Machine-learning estimates, not calculations

Pm-3m PrCd(100) on R-3m B13C2(01-12) was studied in estimated r²SCAN+rVV10, where its work of separation equals 3.88 J/m².
Hf5Si3 (0001)/CrGeTe3 (0001) was studied in estimated r²SCAN+rVV10 (remark: this method failed a lab check: work of separation), where its work of separation equals 1.69 J/m².
Within estimated r²SCAN+rVV10, ZrIr3 (111)/Cu (111) is found to have a work of separation of 3.82 J/m².
Within estimated r²SCAN+rVV10, ZrGe (110)/CrB (111) is found to have a work of separation of 2.71 J/m².
Pt(001) on TiSi(001) (FeB structure) was studied in estimated r²SCAN+rVV10 (remark: this method has passed no lab check, and failed one on pairs that react), where its work of separation equals 4.97 J/m².
Mg3Sb2 (0001)/AgI (111)B was studied in estimated r²SCAN+rVV10, where its work of separation equals 0.65 J/m².
Within estimated r²SCAN+rVV10, Fe (110) on top of TiSi (210) (FeB structure) (remark: this method has passed no lab check, and failed one on pairs that react) is found to have a work of separation of 4.08 J/m².
Cr2AlC (0001)/ZrSe2 (0001) was studied in estimated r²SCAN+rVV10 (remark: this method failed a lab check: work of separation), where its work of separation equals 1.93 J/m².